Values estimated by a neural network for known or invented materials (not calculations)

[ML-r2SCAN+U and HSE06] Ce₂O₂Te [I4/mmm, No. 139]: static k value = 29
[ML-r²SCAN] Cu3SO6 [Cmc21]: static k value = 9
[ML-r2SCAN and r2SCAN+rVV10] RbLaCdTe₃ [Cmcm, No. 63]: static k value = 12
[ML-r²SCAN] RbAuO₂ [Pmmm, No. 47]: static k value = 7
[ML-r2SCAN+U and HSE06] Mn₃Al₃Cr₅Au₃O₂₄ [P2/c, No. 13]: static k value = 12
[ML-r²SCAN] Ra₃Ca₄O₇ [P4̄3n, No. 218]: static k value = 25
[ML-r2SCAN and r2SCAN+rVV10] IrPSe [Pca2₁, No. 29]: static k value = 17
[ML-r²SCAN] CsLuCdTe₃ [Cmcm, No. 63]: static k value = 12
[ML-r2SCAN+rVV10] AlTl₂In₅I₁₀ [P4̄n2, No. 118]: static k value = 28
[ML-r²SCAN] LiP₃Se₄O₄ [Fmm2, No. 42]: static k value = 6.4
[ML-r2SCAN+rVV10] Sc2Te2Se [Imm2]: static k value = 23
[ML-r²SCAN] Ca3V4HgTeO16 [P-1]: static k value = 14
[ML-r²SCAN] BaZnBe₂F₈ [C2/m, No. 12]: static k value = 8
[ML-PBE0] Sr₂MoO₄ [I4/mmm, No. 139]: static k value = 23
[ML-r2SCAN and HSE06] SrPbHf₂O₆ [Imm2, No. 44]: static k value = 65
[ML-r2SCAN+U+rVV10 and HSE06] Rb₄AgCuTiF₁₂ [I4₁md, No. 109]: static k value = 8
[ML-r²SCAN] Cs₃Zn₂F₇ [I4/mmm, No. 139]: static k value = 8
[ML-B3LYP] Zn₃Sc₂N₄ [P3m1, No. 156]: static k value = 28
[ML-r2SCAN+U and HSE06] K3CoF6 [C2/m]: static k value = 7
[ML-r²SCAN] CsRbTi₂B₂O₈ [P2₁/c, No. 14]: static k value = 8
[ML-r2SCAN+U and HSE06] MnV₄FeO₁₂ [P6₃/m, No. 176]: static k value = 9
[ML-r2SCAN and HSE06] AlF₃ [C2/m, No. 12]: static k value = 4.1
[ML-r2SCAN+D4] C₁₃H₁₄BrNO₂S₂ [P1̄, No. 2]: static k value = 4.2
[ML-r²SCAN] In₁₅Ag₃Se₁₆S₈ [P2₁, No. 4]: static k value = 10